Task: estimate the ML-HSE06 + SOC result for In0.5625Al0.4375As0.5Sb0.5/InGaSb (6.25% In), strained to InAs (001) (remark: this method failed a lab check).
Answer: conduction band offset Ec(second layer) − Ec(first layer) 0.07 eV

Q: What does ML-r2SCAN give for AsTiO4 (P-1)?
A: The direction-averaged phonon thermal conductivity of the isotopically pure crystal at 300 K from the Boltzmann transport equation with r2SCAN is 3.15 W/(m·K).

Task: estimate the ML-r2SCAN result for Mn2 O13 Sr6 V2 (No. 123).
Answer: bulk modulus B 123 GPa

Task: estimate the ML-r2SCAN result for Co3 Mn1 Si2 (No. 51).
Answer: bulk modulus B 214 GPa